1. CdTaF7 (P-1), at 300 kelvin: ML-r²SCAN phononic thermal diffusivity 0.43 mm²/s
2. WHf3S8 (P-6m2), at 300 K: ML-r²SCAN+rVV10 phononic thermal diffusivity 13.1 mm²/s
3. Ba2BeSbAs (Cmc21), at 300 K: ML-r²SCAN+rVV10 phononic thermal diffusivity 1.71 mm²/s
4. manganous chloride (P-3m1), at 300 kelvin: ML-r²SCAN+U+rVV10 phononic thermal diffusivity 2.39 mm²/s
5. ordered K0.375Na2.625FeN2 (Cmmm), at 300 kelvin: ML-r²SCAN phononic thermal diffusivity 0.89 mm²/s
6. Sr2La6CdPt3O18 (P2_1/c), at 300 kelvin: ML-r²SCAN+U phononic thermal diffusivity 0.85 mm²/s
7. Ba4Ca4P3H2Br2N (R-3m), at 300 K: ML-r²SCAN phononic thermal diffusivity 1.22 mm²/s
8. ordered MgMo0.4W0.6O4 (C2/c), at 300 kelvin: ML-r²SCAN phononic thermal diffusivity 1.05 mm²/s
9. In2FeCrO6 (P2_1/c), at 300 kelvin: ML-r²SCAN+U phononic thermal diffusivity 1.34 mm²/s
10. Ca5Be3SiTe4S6 (P2_1/c), at 300 kelvin: ML-r²SCAN+rVV10 phononic thermal diffusivity 0.93 mm²/s
11. Mg2ZnSbAs (P-1), at 300 kelvin: ML-r²SCAN+rVV10 phononic thermal diffusivity 0.75 mm²/s
12. CsHo2Li3Po5 (Cmcm), at 300 kelvin: ML-r²SCAN+rVV10 phononic thermal diffusivity 0.91 mm²/s
13. Cu2AlBTe4 (I-4), at 300 kelvin: ML-r²SCAN phononic thermal diffusivity 6.2 mm²/s
14. BiWO4Br (P21/c), at 300 K: ML-r²SCAN phononic thermal diffusivity 0.57 mm²/s
15. MgCoSi2O6 (C2/c), at 300 kelvin: ML-r²SCAN+U phononic thermal diffusivity 3.28 mm²/s
16. YTlO3 (P6_3cm), at 300 kelvin: ML-r²SCAN phononic thermal diffusivity 2.85 mm²/s
17. Rb2Gd2AuF11 (P2_1/c), at 300 kelvin: ML-r²SCAN phononic thermal diffusivity 0.383 mm²/s
18. ordered Ba0.5Sr0.5ZnH4 (I-4), at 300 kelvin: ML-r²SCAN phononic thermal diffusivity 1.56 mm²/s
19. Rb10Ti4Co5Rh6S20 (P-1), at 300 K: ML-r²SCAN+rVV10 phononic thermal diffusivity 0.58 mm²/s
20. La4N2Te3 (C2/m), at 300 K: ML-r²SCAN+rVV10 phononic thermal diffusivity 1.68 mm²/s
21. LiGe2AsSe6 (C2/c), at 300 kelvin: ML-r²SCAN+rVV10 phononic thermal diffusivity 0.53 mm²/s
22. ZnMn2S3 (Cmc2_1), at 300 kelvin: ML-r²SCAN+rVV10 phononic thermal diffusivity 8.1 mm²/s
23. RbTmO2 (R-3m), at 300 kelvin: ML-r²SCAN phononic thermal diffusivity 4.3 mm²/s
24. Sr4La3YTa2Ga6O24 (P-1), at 300 kelvin: ML-r²SCAN phononic thermal diffusivity 0.95 mm²/s
25. LuBiS3 (R-3), at 300 kelvin: ML-r²SCAN phononic thermal diffusivity 1.54 mm²/s
26. SnCoSc4O8 (R3m), at 300 K: ML-r²SCAN+U phononic thermal diffusivity 2.39 mm²/s
27. Y7Cu15ZnTaO32 (P1), at 300 kelvin: ML-r²SCAN phononic thermal diffusivity 1.54 mm²/s
28. NbO(SO4) (P4/n), at 300 K: ML-r²SCAN+U+rVV10 phononic thermal diffusivity 3.9 mm²/s
29. Sr3Te2Se (Immm), at 300 kelvin: ML-r²SCAN+rVV10 phononic thermal diffusivity 5.5 mm²/s
30. TlO(OH) (Pmn2_1), at 300 kelvin: ML-r²SCAN phononic thermal diffusivity 2.85 mm²/s
31. (NO)(PF5)(PF6) (P1), at 300 kelvin: ML-r²SCAN phononic thermal diffusivity 0.41 mm²/s
32. SrBe(PO4)F (Cc), at 300 kelvin: ML-r²SCAN phononic thermal diffusivity 1.03 mm²/s